ML-r2SCAN with HSE06 band edges predicts that the fluorine self-interstitial (F_i) in Bi8TiF6 in C2/m, no. 12 (remark: further charges may be stable) has an acceptor ionization energy (−/0) of 0.3 eV.

ML-r2SCAN with HSE06 band edges predicts that the oxygen self-interstitial (O_i) in Mg6Zr2GeO12 in Ibam, no. 72 (remark: further charges may be stable) has an acceptor ionization energy (−/0) of 2.3 eV.

ML-r2SCAN with HSE06 band edges gives nitrogen at the oxygen position (NO) in laurionite-type Pb(OH)I (remark: further charges may be stable) an acceptor ionization energy (−/0) of 0.9 eV.

ML-r2SCAN+rVV10 with HSE06 band edges predicts that Co on Mo's site in W2MoSe6 in P-6m2 (remark: further charges may be stable) has an acceptor ionization energy (−/0) of 0.8 eV.